Surrogate-model predictions

At the ML-estimated r2SCAN+rVV10 level, Pm-3m CuAu3(100) on F-43m ZnS(100) (remark: this method failed a lab check: work of separation) shows an ideal work of separation (W<sub>sep</sub>) of 1.27 J/m2.
At the ML-estimated r2SCAN+rVV10 level, Ag(001)/spinel-type ZnGa<sub>2</sub>O<sub>4</sub>(001) (remark: this method failed a lab check: a work of adhesion's change between two substrates) shows a separation work of 1.15 J/m2.
At the ML-estimated r2SCAN+rVV10 level, P63/mmc Ti(10-11) on Cmcm NiB(010) shows an ideal work of separation (W<sub>sep</sub>) of 4.33 J/m2.
At the ML-estimated r2SCAN+rVV10 level, orthorhombic Pb<sub>3</sub>O<sub>4</sub>(100) with a cubic HfO<sub>2</sub>(110) overlayer shows an ideal work of separation (W<sub>sep</sub>) of 1.02 J/m2.
At the ML-estimated r2SCAN+rVV10 level, Fm-3m Au(100) on Fm-3m LaS(100) shows an ideal work of separation (W<sub>sep</sub>) of 2.19 J/m2.
According to ML-estimated r2SCAN+rVV10, monoclinic Cu<sub>2</sub>GeS<sub>3</sub>(010) with an orthorhombic GdAlO<sub>3</sub>(001) overlayer has an ideal work of separation (W<sub>sep</sub>) of 1.29 J/m2.
According to ML-estimated r2SCAN+rVV10, rhombohedral Bi<sub>3</sub>Se<sub>4</sub>(0001) with an orthorhombic IrGe(011) overlayer has an ideal work of separation (W<sub>sep</sub>) of 1.12 J/m2.
According to ML-estimated r2SCAN+rVV10, orthorhombic Cs<sub>2</sub>P<sub>3</sub>(001) with a tetragonal Bi<sub>2</sub>MgO<sub>6</sub>(100) overlayer has an ideal work of separation (W<sub>sep</sub>) of 0.85 J/m2.
According to ML-estimated r2SCAN+rVV10, tetragonal NbGa<sub>3</sub>(001) with a cubic Ta(110) overlayer has an ideal work of separation (W<sub>sep</sub>) of 4.63 J/m2.
At the ML-estimated r2SCAN+rVV10 level, tetragonal K<sub>2</sub>PdCl<sub>4</sub>(111) with a rhombohedral NaLuS<sub>2</sub>(10-14) overlayer shows an ideal work of separation (W<sub>sep</sub>) of 0.4 J/m2.
According to ML-estimated r2SCAN+rVV10, Sr(001) on GaN(10−10) (wurtzite structure) (remark: this method failed its lab check) has a separation work of 1.58 J/m2.
According to ML-estimated r2SCAN+rVV10, tetragonal SnO<sub>2</sub>(110) with a cubic LaH<sub>2</sub>(110) overlayer (remark: this method failed a lab check: work of separation) has an ideal work of separation (W<sub>sep</sub>) of 2.33 J/m2.
At the ML-estimated r2SCAN+rVV10 level, Pnnm CrB4(100) on Fm-3m InTe(100) shows an ideal work of separation (W<sub>sep</sub>) of 2.59 J/m2.
According to ML-estimated r2SCAN+rVV10, tetragonal ZnSb<sub>2</sub>O<sub>6</sub>(100) with a tetragonal TaRu(110) overlayer (remark: this method failed a lab check: work of separation) has an ideal work of separation (W<sub>sep</sub>) of 3.96 J/m2.
At the ML-estimated r2SCAN+rVV10 level, orthorhombic ZrSi(010) with a tetragonal TiGa<sub>3</sub>(101) overlayer shows an ideal work of separation (W<sub>sep</sub>) of 2.64 J/m2.
According to ML-estimated r2SCAN+rVV10, cubic TmN(100) with a hexagonal ZnO(10-10) overlayer has an ideal work of separation (W<sub>sep</sub>) of 1.58 J/m2.
At the ML-estimated r2SCAN+rVV10 level, CuPd(110)/thortveitite-type Y<sub>2</sub>Si<sub>2</sub>O<sub>7</sub>(111) (remark: this method failed a lab check: a work of adhesion's change between two substrates) shows a separation work of 0.9 J/m2.
According to ML-estimated r2SCAN+rVV10, Fdd2 Ba3P4(010) on Fm-3m Rb2Se(110) has an ideal work of separation (W<sub>sep</sub>) of 0.6 J/m2.
At the ML-estimated r2SCAN+rVV10 level, tetragonal Cu<sub>2</sub>ZnSiTe<sub>4</sub>(110) with a tetragonal SrS<sub>2</sub>(112) overlayer shows an ideal work of separation (W<sub>sep</sub>) of 0.89 J/m2.
At the ML-estimated r2SCAN+rVV10 level, tetragonal MnF<sub>2</sub>(101) with a hexagonal CaP(10-10) overlayer shows an ideal work of separation (W<sub>sep</sub>) of 1.46 J/m2.
At the ML-estimated r2SCAN+rVV10 level, cubic BeSe(100) with a hexagonal NbN(10-10) overlayer (remark: this method failed a lab check: work of separation) shows an ideal work of separation (W<sub>sep</sub>) of 0.9 J/m2.
At the ML-estimated r2SCAN+rVV10 level, cubic ScRh<sub>3</sub>(100) with a cubic Ag(100) overlayer shows an ideal work of separation (W<sub>sep</sub>) of 3.02 J/m2.
At the ML-estimated r2SCAN+rVV10 level, hexagonal LaGa<sub>2</sub>(0001) with a cubic CoSi<sub>2</sub>(110) overlayer shows an ideal work of separation (W<sub>sep</sub>) of 3 J/m2.
According to ML-estimated r2SCAN+rVV10, cubic ErMg(100) with a cubic V<sub>3</sub>Sn(100) overlayer has an ideal work of separation (W<sub>sep</sub>) of 2.85 J/m2.
According to ML-estimated r2SCAN+rVV10, monoclinic Nb<sub>2</sub>O<sub>5</sub>(100) with a tetragonal Nb<sub>5</sub>Si<sub>3</sub>(101) overlayer (remark: this method failed a lab check: work of separation) has an ideal work of separation (W<sub>sep</sub>) of 2.45 J/m2.
At the ML-estimated r2SCAN+rVV10 level, orthorhombic BaCu<sub>2</sub>Se<sub>2</sub>(101) with a trigonal ZrTe<sub>2</sub>(0001) overlayer (remark: this method failed a lab check: work of separation) shows an ideal work of separation (W<sub>sep</sub>) of 0.43 J/m2.
At the ML-estimated r2SCAN+rVV10 level, Fm-3m NdSb(100) on F-43m CdTe(110) (remark: this method failed a lab check: work of separation) shows an ideal work of separation (W<sub>sep</sub>) of 0.55 J/m2.
According to ML-estimated r2SCAN+rVV10, cubic Na<sub>3</sub>OCl(110) with a cubic Al(111) overlayer (remark: this method failed a lab check: work of separation) has an ideal work of separation (W<sub>sep</sub>) of 0.68 J/m2.
At the ML-estimated r2SCAN+rVV10 level, Li(110)/GeO<sub>2</sub>(101) (rutile type) (remark: this method failed a lab check: a work of adhesion's change between two substrates) shows a separation work of 3.55 J/m2.
At the ML-estimated r2SCAN+rVV10 level, cubic ZnS(111)B with a trigonal Tm<sub>2</sub>O<sub>2</sub>S(0001) overlayer shows an ideal work of separation (W<sub>sep</sub>) of 0.61 J/m2.
At the ML-estimated r2SCAN+rVV10 level, orthorhombic SrNbO<sub>3</sub>(010) with a cubic SrHg(110) overlayer shows an ideal work of separation (W<sub>sep</sub>) of 1.15 J/m2.
At the ML-estimated r2SCAN+rVV10 level, tetragonal BaWO<sub>4</sub>(101) with a cubic TbHg(110) overlayer (remark: this method failed a lab check: work of separation) shows an ideal work of separation (W<sub>sep</sub>) of 0.93 J/m2.